Approximate values from a learned model for possibly hypothetical materials (not first-principles results):

* trigonal TmMg4InAg2Se8 (P-3m1): ML-HSE06+D3 (remark: 4f levels left out) estimated band gap 0.90 eV
* hexagonal Zr(10-10) on a tetragonal ThOSe(001) substrate: ML-r²SCAN+rVV10 with HSE06 band edges (remark: this method failed a lab check) electron barrier -0.29 eV
* monoclinic BiPd2F8 (C2/m): ML-r²SCAN+rVV10 estimated band gap 0.00 eV
* amorphous lanthanum-selenium-sulfur (34 at.% La, 25 at.% Se and 41 at.% S): ML-r²SCAN+rVV10 (remark: a learned potential made the glass) density 5.28 g/cm³
* AgNbO3–KTaO3 heterointerface, pseudomorphic on SrHf0.5Sn0.5O3(001): an ML model of a dielectric-dependent hybrid with spin–orbit coupling (remark: this method failed a lab check) hole barrier from the first layer into the second 0.67 eV
* orthorhombic GdGaO3(001)/orthorhombic YAlO3(001) heterostructure: ML-r²SCAN+rVV10 with HSE06 band edges (remark: 4f levels left out) valence offset (film less substrate) 0.12 eV
* TiAuSi (P4/nmm): ML-LDA shear modulus 54 GPa
* triclinic CrSi11O25 (P1): ML-r2SCAN static dielectric constant 4.52